{"compound": "trigonal Si3N4(10-10)/rhombohedral YOF(0001) heterojunction", "method": "ML-r2SCAN+rVV10 with HSE06 band edges", "valence band step from YOF to Si3N4 [eV]": 2.11}
{"compound": "Sr2NbN3", "space_group": "C2/c, No. 15", "system": "Y replacing Sr (Y_{Sr})", "method": "ML-hybrid DFT (HSE06)", "remark": "further charges may be stable", "ε(1+/0) − Ev [eV]": 2.93}
{"compound": "I2O5", "space_group": "P21/m", "method": "ML-hybrid DFT (HSE06)", "high-frequency dielectric constant": 4.38}
{"compound": "ScAs contact to O-terminated diamond(110)", "method": "ML-r2SCAN with HSE06 band edges", "remark": "this method failed a lab check", "electron Schottky barrier [eV]": 3.50}
{"compound": "SrCa3V2N6", "space_group": "P2, No. 3", "system": "Li replacing Ca (Li_{Ca})", "method": "ML-DD-RSH-CAM", "remark": "further charges may be stable", "ε(0/1-) − Ev [eV]": 0.62}
{"compound": "amorphous SiO2/HfO2 interface modified by an oxide layer of 50 at.% C and 50 at.% Ti on a cation basis", "method": "ML-DFT (r2SCAN)", "remark": "a learned potential made the glass; this method failed a lab check; the HfO2 is largely crystalline", "ΔVth [V]": -0.274}
{"compound": "Mn", "space_group": "Im-3m, No. 229", "system": "Ag at infinite dilution", "method": "ML-DFT (r2SCAN)", "heat of solution ΔH_sol from the pure element [eV]": 0.66}
{"compound": "VMoRu2(102) surface", "space_group": "P4/mmm, No. 123", "method": "ML-r2SCAN+rVV10", "surface energy σ [J/m2]": 2.96}
{"compound": "SrTi4O9", "space_group": "Pmmn", "method": "ML-DFT (r2SCAN)", "ε(0)": 32.9}
{"compound": "Ge16Se72S12 glass (at.%)", "method": "ML-r2SCAN+rVV10", "remark": "a learned potential made the glass", "material density [g/cm³]": 3.93}
{"compound": "TiSrGe", "space_group": "P-1", "system": "neutral Sr vacancy, Sr-rich", "method": "ML-DFT (r2SCAN)", "defect formation energy [eV]": 2.01}
{"compound": "Ta2MnGa5Pt2", "space_group": "P63mc, No. 186", "method": "ML-DFT (r2SCAN)", "intraband plasma frequency [eV]": 2.69}